According to ML-r2SCAN+rVV10, ZnFeO2 in Fdd2 (at 300 K) has an isotopically pure lattice thermal conductivity of 10 W/m·K.
At the ML-DFT-r2SCAN level, KS3SbZn in Cc (at 300 K) shows an isotopically pure lattice thermal conductivity of 0.8 W/m·K.